ML-r2SCAN predicts that BaBiIO6 (#149) (remark: without LO-TO splitting) has a top optical phonon of 673 cm⁻¹.
ML-r2SCAN+U gives Sr2YMn2FeO9 (#143) (remark: without LO-TO splitting) a top optical phonon of 727 cm⁻¹.
ML-r2SCAN+U predicts that Al2SeF4 (#166) (remark: without LO-TO splitting) has a top optical phonon of 718 cm⁻¹.
ML-r2SCAN+U predicts that cesium zinc copper fluoride (Cs4ZnCu3F12) (#166) (remark: without LO-TO splitting) has a top optical phonon of 510 cm⁻¹.
ML-r2SCAN gives CsZn2PtO4F (#140) (remark: without LO-TO splitting) a top optical phonon of 746 cm⁻¹.
ML-r2SCAN predicts that the Nb-Rh compound NbRh2 (#71) (remark: without LO-TO splitting) has a top optical phonon of 213 cm⁻¹.
ML-r2SCAN predicts that calcium magnesium fluoride (CaMg3F8) (#160) (remark: without LO-TO splitting) has a top optical phonon of 546 cm⁻¹.
ML-r2SCAN predicts that strontium copper oxide (SrCu2O2) (#141) (remark: without LO-TO splitting) has a top optical phonon of 616 cm⁻¹.
ML-r2SCAN predicts that iron arsenide (Fe3As4) (#12) (remark: without LO-TO splitting) has a top optical phonon of 294 cm⁻¹.
ML-r2SCAN gives the Fe-Co compound Fe3Co7 (#12) (remark: without LO-TO splitting) a top optical phonon of 296 cm⁻¹.
ML-r2SCAN gives SnPTe3 (#148) (remark: without LO-TO splitting) a top optical phonon of 396 cm⁻¹.
ML-r2SCAN predicts that iron germanide (Fe2Ge) (#62) (remark: without LO-TO splitting) has a top optical phonon of 297 cm⁻¹.
ML-r2SCAN+U gives lanthanum aluminum iron oxide (La2AlFeO6) (#12) (remark: without LO-TO splitting) a top optical phonon of 736 cm⁻¹.
ML-r2SCAN gives RbScSiP2O8F2 (P21) (remark: without LO-TO splitting) a top optical phonon of 1233 cm⁻¹.
ML-r2SCAN+U predicts that Ba2YFe3O8 (P4/mmm) (remark: without LO-TO splitting) has a top optical phonon of 678 cm⁻¹.
ML-r2SCAN predicts that Cs2NaAlF6 (P-3m1) (remark: without LO-TO splitting) has a top optical phonon of 622 cm⁻¹.
ML-r2SCAN gives La4HfNbGa2N3 (Pm) (remark: without LO-TO splitting) a top optical phonon of 565 cm⁻¹.
ML-r2SCAN gives Co7Pt(BO3)6 (#148) (remark: without LO-TO splitting) a top optical phonon of 1348 cm⁻¹.
ML-r2SCAN predicts that Ca5Sc2Nb2SiO15 (#2) (remark: without LO-TO splitting) has a top optical phonon of 915 cm⁻¹.
ML-r2SCAN predicts that LaOF (#62) (remark: without LO-TO splitting) has a top optical phonon of 488 cm⁻¹.
ML-r2SCAN+U gives Lu4Ni2SnPbO12 (Cc) (remark: without LO-TO splitting) a top optical phonon of 640 cm⁻¹.
ML-r2SCAN gives the Rh-Ir-Zn compound RhIrZn2 (#8) (remark: without LO-TO splitting) a top optical phonon of 237 cm⁻¹.
ML-r2SCAN gives Ag3(AsO4)2 (#1) (remark: without LO-TO splitting) a top optical phonon of 822 cm⁻¹.
ML-r2SCAN predicts that mercury thallium oxide (Hg2Tl2O5) (#46) (remark: without LO-TO splitting) has a top optical phonon of 572 cm⁻¹.